Neither calculated nor measured, every value below is a machine-learned model's estimate of what the named method would find. Some random noise has been added.

The table lists the ML-estimated r2SCAN segregation energy per atom (most stable interface position minus a position inside the semiconductor) for Bi on the Ge sublattice sitting between the WSi$_{2}$ film and the Ge (110) surface (remark: an idealized interface) as about -1.39 eV.
The ML-estimated r2SCAN segregation energy (energy change on moving the dopant from inside the semiconductor to its most stable interface site) for substitutional Al on the Si site at the junction of TaN and Si (111) (remark: an idealized interface) is -2.01 eV.
The ML-estimated r2SCAN value of the bulk-to-interface segregation energy for Be substituting for Si in the interfacial region of Cr/SiGe (001) (remark: an idealized interface) is about -0.9 eV.
Modelling W on SiGe (001) with a single S atom replacing Si at the interface (remark: an idealized interface) with ML-estimated r2SCAN, one finds that the bulk-to-interface segregation energy is -2.00 eV.
The table lists the ML-estimated r2SCAN segregation energy per dopant atom for the Mo_i defect at an interface site in the Er/Si (110) stack (remark: an idealized interface) as about -2.5 eV.
ML-estimated r2SCAN | an interface between In and Si (110) containing a substitutional Sn atom (remark: an idealized interface) | interfacial segregation energy (energy at the preferred interface site, taking the semiconductor interior as zero) | -0.6 eV
The segregation energy (dopant energy at the best interface site minus that inside the semiconductor) obtained with ML-estimated r2SCAN for substitutional Zn at the interface that Ge (001) forms with YGa (remark: an idealized interface) is -1.2 eV.
Note on As at a site normally held by Si at the interface of Er$_{5}$Si$_{3}$ on Si (001) (remark: an idealized interface): interfacial segregation energy (energy at the preferred interface site, taking the semiconductor interior as zero) with ML-estimated r2SCAN is about -1.2 eV.
For reference, the ML-estimated r2SCAN best-site segregation energy for an extra F atom between lattice sites at an interface site in the ZrGe$_{2}$ (C49)/Ge (001) stack (remark: an idealized interface) is about -1.90 eV.
In the case of one Zn atom in an interstitial position in the interfacial region of a-ScTaO$_{4}$/Si (001) (remark: an idealized interface; a learned potential made the glass), the solute segregation energy (energy with the dopant at its preferred interface site less that with it in the semiconductor) from ML-estimated r2SCAN is -1.39 eV.
Method: ML-estimated r2SCAN; property: segregation energy (negative when the best interface site is more stable than a site inside the semiconductor); structure: the RuO$_{2}$ (rutile type)/Ge (001) heterointerface hosting Co at an interstitial site (remark: an idealized interface); value: -1.05 eV.
Going by ML-estimated r2SCAN, the best-site segregation energy (interface minus semiconductor interior) for S at an interstitial site at the interface that Si (001) forms with Lu (remark: an idealized interface) should be about -5.15 eV.
The value we adopt for the ML-estimated r2SCAN energy of segregation (dopant at the optimal interface site minus dopant in the semiconductor) of one W atom in an interstitial position at the boundary between Si (111) and a film of PdTe (remark: an idealized interface) is -1.9 eV.
System: the Mg_Si substitutional defect at the boundary between SiGe (110) and a film of ZrGe$_{2}$ (C49) (remark: an idealized interface); functional: ML-estimated r2SCAN; interfacial segregation energy: -1.4 eV.
If ML-estimated r2SCAN is used for H at an interstitial site at the interface that Ge (110) forms with Yb (remark: an idealized interface), the resulting bulk-to-interface transfer energy (dopant energy at the best interface site minus that in the semiconductor) is about -1.1 eV.
When one vanadium atom in an interstitial position at the buried interface of Sc$_{3}$Si$_{5}$-covered SiGe (001) (remark: an idealized interface) is treated with ML-estimated r2SCAN, the segregation energy (dopant energy at the best interface site minus that inside the semiconductor) is -2.6 eV.
Evaluating the segregation energy (final minus initial energy as the dopant leaves the semiconductor interior for the best interface site) for one Be atom in place of a host Si atom at the Si (111) face beneath a layer of Ta$_{2}$B (relaxed from COD 1511330) (remark: an idealized interface) with ML-estimated r2SCAN gives -2.3 eV.
In ML-estimated r2SCAN, the segregation energy (final minus initial energy as the dopant leaves the semiconductor interior for the best interface site) associated with the Zr interstitial at the interface that Si (001) forms with BaGe (remark: an idealized interface) is -0.8 eV.
